{"compound": "tantalum dioxyfluoride", "space_group": "P6/mmm", "method": "ML-DFT (r2SCAN)", "hole mass [m₀]": 1.81}
{"compound": "CuIn₂AsTe₂", "space_group": "I-4m2", "method": "ML-r2SCAN+rVV10, without spin-orbit coupling, averaged at 300 K, over all directions", "⟨mh*⟩ [m₀]": 0.48}
{"compound": "RbZnAs", "space_group": "P6₃/mmc", "method": "ML-r2SCAN+rVV10", "hole mass [m₀]": 0.39}
{"compound": "H₁₉C₁₅SeN₅O₁₃", "space_group": "P-1", "method": "ML-r2SCAN+rVV10", "hole mass [m₀]": 11.7}
{"compound": "RbMgF3", "space_group": "Cmcm", "method": "ML-r2SCAN+rVV10", "hole mass [m₀]": 7.5}
{"compound": "FrNbB₂S₆", "space_group": "Pmn2₁", "method": "ML-DFT (r2SCAN)", "hole mass [m₀]": 1.93}
{"compound": "BaTm₂CuO₅", "space_group": "Pnma", "method": "ML-DFT (r2SCAN)", "hole mass [m₀]": 16.8}
{"compound": "KLuV2O7", "space_group": "P21/c", "method": "ML-DFT (r2SCAN)", "hole mass [m₀]": 9.1}
{"compound": "Ba₂AcTaO₆", "space_group": "R-3", "method": "ML-DFT (r2SCAN)", "hole mass [m₀]": 2.74}
{"compound": "Rb₂Te₂", "space_group": "P6₃/mmc", "method": "ML-r2SCAN+rVV10", "hole mass [m₀]": 1.33}
{"compound": "C₁₄H₁₅NO₅", "space_group": "P1", "method": "ML-r2SCAN+rVV10", "hole mass [m₀]": 9.2}
{"compound": "CaFeVO₄", "space_group": "P2₁/c", "method": "ML-DFT (r2SCAN)", "hole mass [m₀]": 6.8}
{"compound": "KGaUBr₆", "space_group": "P-31c", "method": "ML-r2SCAN+U", "hole mass [m₀]": 4.5}
{"compound": "KSb₃O₄Cl₂", "space_group": "Amm2", "method": "ML-DFT (r2SCAN)", "hole mass [m₀]": 1.57}
{"compound": "CsRbBr₂", "space_group": "P4/mmm", "method": "ML-r2SCAN+rVV10", "hole mass [m₀]": 1.98}
{"compound": "SbSeF", "space_group": "P3m1", "method": "ML-r2SCAN+rVV10", "hole mass [m₀]": 0.54}